orthorhombic ordered ZnCu$_{2}$Se$_{1.5}$S$_{1.5}$(100) surface (Fdd2) | ML-RPBE | ΔE_CO* (RPBE) -0.42 eV
Se$_{43}$Si$_{42}$Te$_{15}$ glass | ML-r²SCAN (remark: a learned potential made the glass) | zero-frequency dielectric constant 7.6
monoclinic PbSn$_{3}$As$_{4}$O$_{12}$F$_{4}$(41-1) surface (P2/c) | ML-r2SCAN+rVV10 | surface energy γ 0.58 J/m²
ScPaS4 (R-3m), B on Pa's site | ML-r2SCAN with HSE06 band edges (remark: further charges may be stable) | (0/1-) charge transition level above the VBM 0.35 eV
orthorhombic Li$_{2}$YO$_{2}$F (Pmmn) | ML-r²SCAN | ΔE$_{f}$ -3.13 eV per atom
monoclinic LuScAl$_{2}$O$_{6}$ (lutetium scandium aluminum oxide) (P2$_{1}$/m) | ML-r²SCAN | CBM effective mass 3.6 m_e
hexagonal AuSn(0001)/cubic MgS(100) | ML-r2SCAN+rVV10 (remark: this method failed a lab check) | ideal work of separation (W$_{sep}$) 0.62 J/m²
amorphous ZrO$_{2}$–Ru$_{3}$Ti interface | ML-r²SCAN (remark: a learned potential made the glass; this method failed a lab check) | metal gate effective work function 4.27 eV
monoclinic K$_{3}$La$_{2}$ScS$_{6}$ (potassium lanthanum scandium sulfide) (C2/m) | ML-r²SCAN (remark: without LO-TO splitting) | highest-frequency Γ mode without LO–TO splitting 285 1/cm
tetragonal Cr-Fe-Co compound Cr$_{3}$FeCo$_{4}$(104) surface (I4/mmm) | ML-r²SCAN | surface energy γ 2.64 J/m²
GeO$_{2}$-WO$_{3}$-HfO$_{2}$ glass (molar ratio 88:9:3) | ML-r²SCAN (remark: a learned potential made the glass) | zero-frequency dielectric constant 6.13
interface between Ti(0001) and Zr-terminated CaZrO$_{3}$(010) | ML-r2SCAN+rVV10 (remark: this method failed a lab check) | separation work 2.52 J/m²
orthorhombic La-In-Sn compound La$_{2}$In$_{3}$Sn$_{3}$ (Pmmm) | ML-r²SCAN | ΔE$_{f}$ -0.57 eV per atom
tetragonal BaCoIrP$_{2}$ (barium cobalt iridium phosphide) (I-4m2) | ML-r²SCAN | modulus of rigidity (G) 51 GPa
triclinic Nd$_{3}$Ti$_{2}$AlTeSe$_{9}$ (P1) | ML-r2SCAN+rVV10 (remark: 4f levels left out) | predicted bandgap 0.48 eV
cubic CeO$_{2}$(110)/tetragonal SnO$_{2}$(100) | ML-r2SCAN+rVV10 with HSE06 band edges | valence-band edge of the film above that of the substrate 0.87 eV
triclinic Ti$_{33}$N$_{40}$ (titanium nitride) (P-1), neutral vacant N site, at the N-rich extreme | ML-r²SCAN | E$_{form}$ 1.69 eV
Ti$_{5}$Ge$_{3}$/Si(111) | ML-r²SCAN | interfacial energy per unit area (γ$_{int}$) 0.66 J/m²
As$_{51}$Ge$_{33}$Se$_{16}$ glass | ML-r2SCAN+rVV10 (remark: a learned potential made the glass) | mass density (ρ) 4.89 g/cm³
amorphous Si50B40Co10 oxide | ML-r2SCAN with HSE06's shift (remark: a learned potential made the glass; this method failed a lab check) | predicted Tauc band gap 5.66 eV
Zn8RuRh (P63/mmc) | ML-r²SCAN | predicted bandgap 0.00 eV
Bi$_{2}$O$_{3}$-HfO$_{2}$-B$_{2}$O$_{3}$ glass (molar ratio 44.7:37.4:17.9) | ML-r2SCAN+rVV10 (remark: a learned potential made the glass) | mass density (ρ) 7.92 g/cm³
Sr5Au2Al (I4/mcm) | ML-r²SCAN | ΔE$_{f}$ -0.49 eV per atom
In4Au2O9 (P-421c) | ML-r²SCAN | B$_{0}$ 156 GPa